Estimates, from a fitted model

Each compound, then its ML-estimated dielectric constant
RbNi$_{3}$Br$_{7}$ | 5.9
Sr$_{2}$IrVO$_{6}$ | 19.9
Pb0.46Cd0.54F2 | 15.5
Sr$_{2}$Ti(GeTe$_{4}$)$_{2}$ (space group P4bm) | 23.2
DyHoO$_{3}$ | 18.7
C$_{0.9}$Si$_{0.1}$ | 6.8
Rb$_{2}$HfSi$_{3}$S$_{9}$ | 9.9
CaHo$_{2}$O$_{4}$ | 20.7